Values estimated by a neural network:

Task: estimate the ML-r²SCAN result for LaRhAg (space group I-4m2).
Answer: predicted E_g 0.00 eV

Task: estimate the ML-LDA result for NbGeSr (space group P4/nmm).
Answer: shear modulus G 29.6 GPa

Task: estimate the ML-r2SCAN with hybrid band edges result for a-Si0.9La0.1O1.95/4H-SiC (remark: a learned potential made the glass; this method failed a lab check).
Answer: conduction band offset (Si0.9La0.1O1.95 relative to 4H-SiC) 2.86 eV

Q: What does an ML model of a learned potential give for amorphous Al58Si35Ti7 oxide?
A: The volumetric mass density is 2.64 g/cm³.